# ML estimates

Task: estimate the ML-r2SCAN with HSE06 band edges result for Zr on Sc's site in ScBO3 (R-3c) (remark: further charges may be stable).
Answer: acceptor ionization energy (0/-) 5.81 eV

Task: estimate the ML-DFT-HSE06 result for the point defect F_i in Ba1 F6 Zr1 (#148) (remark: further charges may be stable).
Answer: acceptor ionization energy (0/-) 2.33 eV

Task: estimate the ML-r2SCAN+rVV10 with HSE06 band edges result for vanadium at the Ge position in Ge1 S2 (#137) (remark: further charges may be stable).
Answer: acceptor ionization energy (0/-) 1.47 eV

Q: What does ML-DFT-HSE06 give for the point defect H_i in Bi2 Cs3 Se6 Y1 (#12) (remark: further charges may be stable)?
A: The acceptor ionization energy (0/-) is 1.61 eV.

Q: What does ML-r2SCAN with HSE06 band edges give for the point defect Si_V in Ba2 N3 V1 (#15) (remark: further charges may be stable)?
A: The acceptor ionization energy (0/-) is 0.59 eV.

Task: estimate the ML-DFT-HSE06 result for the point defect Pt_Ti in Ca1 O6 Te1 Ti1 (#149) (remark: further charges may be stable).
Answer: acceptor ionization energy (0/-) 3.51 eV

Task: estimate the ML-DFT-HSE06 result for the point defect Si_Sb in Ca2 O7 Sb2 (#74) (remark: further charges may be stable).
Answer: acceptor ionization energy (0/-) 0.97 eV

Q: What does ML-r2SCAN+rVV10 with HSE06 band edges give for Mg on Al's site in Cu2InAlTe4 (I-42m) (remark: further charges may be stable)?
A: The acceptor ionization energy (0/-) is 0.03 eV.

Task: estimate the ML-r2SCAN with HSE06 band edges result for the point defect C_As in Ag1 As4 Au3 P3 (#74) (remark: further charges may be stable).
Answer: acceptor ionization energy (0/-) 0.06 eV

Task: estimate the ML-DFT-HSE06 result for Cl on Se's site in Ga2TeSe2 (I41md) (remark: further charges may be stable).
Answer: acceptor ionization energy (0/-) 1.75 eV

Q: What does ML-r2SCAN+rVV10 with HSE06 band edges give for the point defect V_S in As2 S2 Te1 (#36) (remark: further charges may be stable)?
A: The acceptor ionization energy (0/-) is 0.99 eV.

Q: What does ML-r2SCAN with HSE06 band edges give for the point defect N_S in Ba1 C2 N2 S2 (#15) (remark: further charges may be stable)?
A: The acceptor ionization energy (0/-) is 1.84 eV.